Properties predicted by machine learning.

crystal; symmetry; method; highest thickness coupling coefficient k_t² [%]
Na2MgSi; P-43m; ML-r²SCAN; 0.16
NiScCrO4; P4122; ML-r²SCAN+U and HSE06; 0.05
RuPO4; I41md; ML-PBEsol+U; 0.35
V3Co2ZrO9; C2; ML-r²SCAN+U and HSE06; 1.20